Estimates, from a fitted model

# ML-estimated thermal conductivity λ [W/(m K)]; ML-estimated bulk modulus [GPa]; ML-estimated characteristic Debye temperature [kelvins]; ML-estimated shear modulus [GPa]
Fe6WO12: 5.3 199 513 72
O<sub>0.99</sub>C<sub>0.01</sub>: 2.3 4.91 192 4.40
Zn<sub>3</sub>Si<sub>2</sub>Te<sub>6</sub>: 2.1 31.6 185 16.1
SnCdAsP: 4.5 60 246 27.0
CrScSb: 4.7 77 314 44.6
CrSiS<sub>3</sub>: 2.8 40.4 337 24.8
Sr<sub>0.4</sub>Zn<sub>0.6</sub>O: 3.5 111 414 54
ZnLuCaS<sub>3</sub>F: 1.8 68 311 34.9
AgZrAs (F-43m): 2.9 113 287 52
LiZr<sub>2</sub>Sb<sub>3</sub> (P-4m2): 13 75 283 41.4
KDyO2 (R-3m): 5.1 86 395 54
K<sub>5</sub>Si<sub>2</sub>NiHO<sub>8</sub>: 1.2 47.0 365 20.8
Ca4GdLa3O10: 1.4 113 421 59
B<sub>2</sub>PdN<sub>4</sub>: 24 69 473 42.5
ZnSiMoAs4: 4.0 73 313 42.2
Al0.66In0.34As: 7.9 72 322 37.0